{"formula": "orthorhombic Ca6Bi2S9", "sg": "Cmcm, orthorhombic", "case": "neutral Va_S, S-rich", "xc": "ML-r2SCAN+rVV10", "E_form [eV]": 2.54}
{"formula": "monoclinic Bi5Mo2O12", "sg": "C2/m, monoclinic", "case": "neutral Va_O, O-rich", "xc": "ML-r2SCAN+rVV10", "E_form [eV]": 3.08}
{"formula": "trigonal Ba2SnS3", "sg": "P-3m1, trigonal", "case": "neutral Va_S, S-rich", "xc": "ML-HSE06+D3", "E_form [eV]": 3.51}
{"formula": "orthorhombic NaAl4RhO8", "sg": "Pmn21, orthorhombic", "case": "neutral Va_O, O-rich", "xc": "ML-r2SCAN", "E_form [eV]": 4.44}
{"formula": "tetragonal Na9O3(PO4)", "sg": "I4/m, tetragonal", "case": "neutral Va_O, O-rich", "xc": "ML-r2SCAN", "E_form [eV]": 4.30}
{"formula": "orthorhombic Sb4Al5", "sg": "Cmmm, orthorhombic", "case": "neutral Va_Sb, Sb-rich", "xc": "ML-r2SCAN", "E_form [eV]": 2.34}
{"formula": "rhombohedral Pb5Ta3O14", "sg": "R-3m, rhombohedral", "case": "neutral Va_O, O-rich", "xc": "ML-r2SCAN", "E_form [eV]": -0.20}
{"formula": "NbRhGe", "sg": "Pnma", "case": "neutral Nb vacancy, Nb-rich", "xc": "ML-r2SCAN", "E_form [eV]": 2.64}
{"formula": "tetragonal AgCuIn2S4", "sg": "I-4, tetragonal", "case": "neutral Va_Cu, Cu-rich", "xc": "ML-r2SCAN", "E_form [eV]": 0.71}
{"formula": "hexagonal NbVInC", "sg": "P63mc, hexagonal", "case": "neutral Va_C, C-rich", "xc": "ML-r2SCAN", "E_form [eV]": 2.46}
{"formula": "monoclinic Ga2S3", "sg": "Cc, monoclinic", "case": "neutral Va_Ga, Ga-rich", "xc": "ML-r2SCAN+rVV10", "E_form [eV]": 3.87}
{"formula": "cubic CaSeO4", "sg": "P-43m, cubic", "case": "neutral Va_O, O-rich", "xc": "ML-HSE06", "E_form [eV]": 1.24}